Estimates, from a fitted model

# ML-estimated band-gap energy [electronvolts]; ML-estimated formation energy [eV atom⁻¹]; ML-estimated hardness [gigapascals]; ML-estimated rigidity modulus [GPa]; ML-estimated bulk modulus [GPa]
cesium indium oxide (CsInO2) = 3.49 -1.77 3.3 25.8 64
Ta3SBr4.9Ti2.1 = 0.61 -1.13 3.1 21.4 36.9
NiAgPS4 = 1.77 -0.40 2.6 19.0 40.6
CdS0.78Se0.22 = 2.22 -0.77 1.1 17.5 59
beryllium manganese selenide (Be0.1Mn2.9Se4) = 1.20 -0.68 1.9 19.5 41.4
Cs1.8Rb0.2VAgS4 = 1.79 -1.06 1.2 8.1 18.0
LiTe4InHg2 = 0.78 -0.43 0.9 13.0 32.6
barium copper lithium nitride (Ba6Cu3Li3N7) = 0.93 -0.63 3.5 25.1 52